Machine-learning estimates, not calculations

## 4H-SiC in P63mc, Ag on Si's site next to Se on Si's site
ML-predicted DFT-HSE06 results
remark: shallow levels aren't counted
trap level E_t − E_v (+2/+1): 0.1 eV

## hexagonal GaN, Cr–K defect pair (Crᵢ–Kᵢ)
surrogate DFT-HSE06 results
remark: shallow levels aren't counted
trap level E_t − E_v (+3/+2): 1.22 eV